Properties predicted by machine learning for real and hypothetical materials:

Calculations on a N vacancy defect in Ba2CaC6O6N6 in R-3, no. 148 with ML-DD-RSH-CAM (remark: further charges may be stable) yield a (0/1+) level relative to the valence band maximum of 4.23 eV.
With ML-r2SCAN with HSE06 band edges, we obtain for Ge vacancy in Lu2Ge2O7 in P21/m (remark: further charges may be stable) a (0/1+) level relative to the valence band maximum of 2.04 eV.
Calculations on a substitutional F impurity at the S site in YCuTeS in P21/c, no. 14 with ML-r2SCAN with HSE06 band edges (remark: further charges may be stable) yield a (0/1+) level relative to the valence band maximum of 1.10 eV.
Calculations on an O vacancy defect in RbTa3O8 in C2/c, no. 15 with ML-HSE06 (remark: further charges may be stable) yield a (0/1+) level relative to the valence band maximum of 4.06 eV.
Calculations on interstitial Dy in DyFe6BiSe12 in P21/m with ML-HSE06 (remark: further charges may be stable; 4f levels left out) yield a (0/1+) level relative to the valence band maximum of 1.12 eV.
With ML-r2SCAN+rVV10 with HSE06 band edges, we obtain for a K interstitial in K3La2AcSe6 in C2/m, no. 12 (remark: further charges may be stable) a (0/1+) level relative to the valence band maximum of 2.94 eV.
Calculations on a Br vacancy defect in C26H22Bi2Br6S4 in P-1, no. 2 with ML-HSE06 (remark: further charges may be stable) yield a (0/1+) level relative to the valence band maximum of 1.75 eV.
Calculations on an O vacancy defect in Se14H13As5O5 in P-1, no. 2 with ML-DD-RSH-CAM (remark: further charges may be stable) yield a (0/1+) level relative to the valence band maximum of 0.75 eV.
Calculations on a substitutional F impurity at the O site in V2O3(SeO3)2 in P21/c, no. 14 with ML-r2SCAN+rVV10 with HSE06 band edges (remark: further charges may be stable) yield a (0/1+) level relative to the valence band maximum of 2.45 eV.
Calculations on F on O's site in In3GaO6 in Ia-3 with ML-r2SCAN with HSE06 band edges (remark: further charges may be stable) yield a (0/1+) level relative to the valence band maximum of 2.71 eV.
With ML-DD-RSH-CAM, we obtain for a Cs antisite on the Ti site in Cs3Ti2ON3 in Pnma, no. 62 (remark: further charges may be stable) a (0/1+) level relative to the valence band maximum of 1.47 eV.
Calculations on interstitial Ni in post-aragonite BaCO3 with ML-HSE06 (remark: further charges may be stable) yield a (0/1+) level relative to the valence band maximum of 3.20 eV.
Calculations on a Sn interstitial in SrCaSn in Pnma, no. 62 with ML-r2SCAN with HSE06 band edges (remark: further charges may be stable) yield a (0/1+) level relative to the valence band maximum of 0.34 eV.
With ML-r2SCAN with HSE06 band edges, we obtain for an As vacancy defect in ZnSiAsP in I212121, no. 24 (remark: further charges may be stable) a (0/1+) level relative to the valence band maximum of 0.66 eV.
Calculations on Mg on Cu's site in La3CuSnSe7 in P63 with ML-HSE06 (remark: further charges may be stable) yield a (0/1+) level relative to the valence band maximum of 2.09 eV.
With ML-r2SCAN with HSE06 band edges, we obtain for Al on C's site in C3H11NO7P2Zn in P-1 (remark: further charges may be stable) a (0/1+) level relative to the valence band maximum of 3.30 eV.